ML estimates for possibly hypothetical materials:

compound  symmetry  functional  Debye-averaged speed of sound [km/s]
CuMnO6Sb  C2/c  ML-r²SCAN+U  3.87
Zr2O6Cu  C2/m  ML-DFT (r2SCAN)  3.79
PPt6Sr2  C2/m  ML-DFT (r2SCAN)  2.09
Ga3GeLa2Rh4  P-4m2  ML-DFT (r2SCAN)  2.15